Neural-network predictions for materials that may not exist.

* TiTa3B4 (Cm): ML-r2SCAN meta-GGA estimated E_gap 0.00 eV
* MgZn2In (P4/mmm): ML-r2SCAN meta-GGA estimated E_gap 0.00 eV
* Th7Ta5Fe7Ge7N10 (Cmmm): ML-r2SCAN meta-GGA estimated E_gap 0.00 eV
* Sc2Pd9Cu (P4/mmm): ML-r2SCAN meta-GGA estimated E_gap 0.00 eV
* Ba6Ca5Co2GeO16 (C2/m): ML-r2SCAN meta-GGA estimated E_gap 1.09 eV
* SrAg3Se3 (R-3): ML-r²SCAN+rVV10 estimated E_gap 0.00 eV
* CaAuGe2 (Cmcm): ML-r2SCAN meta-GGA estimated E_gap 0.00 eV
* Cs3Ag2F9 (P-3m1): ML-r2SCAN meta-GGA estimated E_gap 1.25 eV
* Cu2CdSnSeTe3 (Cm): ML-r²SCAN+rVV10 estimated E_gap 0.08 eV
* Lu2BiSbO8 (Cmmm): ML-r2SCAN meta-GGA estimated E_gap 0.78 eV
* Rb3LiCo2Br8 (P-3m1): ML-r²SCAN+U+rVV10 estimated E_gap 3.15 eV
* K2Cu2HfTe4 (C222): ML-r2SCAN meta-GGA estimated E_gap 1.51 eV
* BaSrAs2N2O12 (C2/m): ML-r2SCAN meta-GGA estimated E_gap 3.84 eV
* Mg2Rh3Ga9 (Cmcm): ML-r2SCAN meta-GGA estimated E_gap 0.00 eV
* Co2P3O10 (C2/c): ML-r²SCAN+U estimated E_gap 0.08 eV
* Mg2Zn2Al7 (C2/m): ML-r2SCAN meta-GGA estimated E_gap 0.00 eV